Estimated by a model fitted to DFT

crystal & space group & system & functional & remark & result \\
\hline
polar orthorhombic HfO2 & - & W on Hf's site next to a vacancy of O & ML-predicted HSE06 & - & binding energy (attraction positive) for W_Hf(0) + v_O(+2) → W_Hf–v_O(+2) 0.45 eV \\
monoclinic ZrO2 & - & Mn in place of one Zr atom paired with a Fe interstitial & estimated HSE06 & - & energy gain upon Mn_Zr(-1) + Fe_i(+2) → Mn_Zr–Fe_i(+1) 1.38 eV \\
Y3Al5O12 & - & interstitial Br atom in the +3 charge state, garnet & ML-estimated HSE06 & - & kinetic barrier to long-range diffusion 1.5 eV \\
BAs & F-43m & vacancy-assisted Lu on B sites (with V_B) [-3], zinc-blende & ML-r2SCAN & - & migration enthalpy 3.74 eV \\
anatase TiO2 & - & single Fe atom replacing Ti adjacent to the Mg-on-Ti substitution & ML-estimated HSE06 & - & binding energy (positive if they attract) (Fermi level at the host's own trapped hole's level) 0.26 eV \\
wurtzite GaN & P63mc & Y_Ga substitutional defect immediately neighbouring one As atom in place of a host N atom & ML-estimated HSE06 & - & complex binding energy for total charge +2 -0.04 eV \\
wurtzite AlN & P63mc & Sc_Al-Mn_i complex & ML-HSE06 & - & pair binding energy at total charge +1 0.35 eV \\
α-Al2O3 & - & nearest-neighbor pair of a Si_Al substitution and a Fe_Al substitution & ML-estimated HSE06 & - & binding energy (positive if they attract) (Fe_Al(+2) + Si_Al(+1) → Fe_Al–Si_Al(+3)) -0.83 eV \\
AlAs & - & Si on interstitial sites with charge -1, zinc-blende & ML-r2SCAN & - & hopping barrier for long-range diffusion 0.9 eV \\
beta-Ga2O3 & - & complex of a C_O substitution and a Mo_Ga substitution & ML-HSE06 & shallow levels aren't counted & transition level above valence band (+6/+5) 1.28 eV \\
bulk 2H-MoS2 & - & -1 state of the Bi interstitial & ML-r2SCAN & - & migration barrier 1.21 eV \\
InGaZnO4 & P2/m & nearest-neighbor pair of aluminum replacing a zinc atom and silver at a gallium site, an ordered alloy & surrogate HSE06 & - & binding energy of the pair in charge state +1 0.21 eV \\
zinc-blende GaP & - & Mn interstitial in the +2 charge state & ML-r2SCAN & - & rate-limiting migration barrier 0.85 eV \\
silicon & - & K at an interstitial site next to the Bi_Si substitutional defect & ML-estimated HSE06 & shallow levels aren't counted & transition level for +2/0 relative to the VBM 0.91 eV \\
4H-SiC & - & N_C-Ta_C pair & ML-HSE06 & shallow levels aren't counted & transition level below conduction band (+1/0) 0.64 eV \\
ZrSiO4 & I41/amd & Al_Zr-C_Zr complex & ML-predicted HSE06 & shallow levels aren't counted & transition level above valence band (+1/0) 0.71 eV \\
CaF2 & Fm-3m & gold migration by the interstitial mechanism, fluorite-type, charge -1 & estimated r2SCAN & - & energy barrier for diffusion (excluding formation) 1.19 eV \\
α-quartz SiO2 & - & Ge at a site normally held by Si and the Be_i defect side by side & surrogate HSE06 & shallow levels aren't counted & transition level above valence band (+1/0) 4.68 eV \\
SnO2 & P42/mnm & C_i^+2, rutile & surrogate r2SCAN & - & diffusion barrier 1.26 eV \\
antiferrodistortive SrTiO3 & - & 1NN complex of the Sr monovacancy with the Ca-on-Ti substitution & surrogate HSE06 & - & neutral-state association energy 1.09 eV \\
MgO & Fm-3m & V_Mg vacancy paired with an extra, interstitial Co atom & ML-estimated HSE06 & shallow levels aren't counted & transition level above valence band (+1/0) 1.75 eV \\
GaSb & - & complex of interstitial vanadium and interstitial beryllium & ML-hybrid DFT (HSE06) & - & E_bind (EF = Ev + Eg/2, energy released on pairing) 0.59 eV \\
cubic BN & - & Br atom at an interstitial site carrying total charge +1 & ML-r2SCAN & - & diffusion barrier 2.52 eV \\
Sc2O3 & Ia-3 & diffusing Sb interstitials in the +1 charge state, bixbyite & ML-estimated r2SCAN & - & kinetic barrier to long-range diffusion 1.25 eV \\
germanium & - & Ga substituting Ge and migrating via a Ge vacancy carrying total charge -1 & estimated HSE06 & - & diffusion barrier 1.08 eV \\
cubic ZnS & - & Ca on Zn's site next to Ta on Zn's site & ML-HSE06 & shallow levels aren't counted & E_C − ε(+1/0) 0.5 eV \\
hexagonal La2O3 & P-3m1 & nearest-neighbor pair of interstitial hydrogen and tantalum replacing a lanthanum atom & ML-predicted HSE06 & shallow levels aren't counted & transition level above valence band (0/-1) 4.71 eV \\
alpha-SnO & P4/nmm & one In atom in place of a host Sn atom as a nearest neighbour of Cr at an interstitial site & surrogate HSE06 & - & charge-neutral pair binding energy 1.19 eV \\
InP & - & interstitially diffusing Mn with charge 0, zinc-blende & surrogate r2SCAN & - & migration enthalpy 0.64 eV \\
TiSi2 & - & interstitial F atoms, C54 & estimated r2SCAN & - & rate-limiting migration barrier 0.99 eV \\
2H-WSe2 & - & interstitial vanadium adjacent to a Lu-on-W substitution & ML-estimated hybrid DFT (HSE06) & - & pairing energy (energy cost of separating the pair) for neutral pair from neutral constituents 3.02 eV \\
cuprite Cu2O & - & C_O-Li_i pair & surrogate HSE06 & - & Fermi-level-dependent binding energy at the conduction band's bottom 1.07 eV \\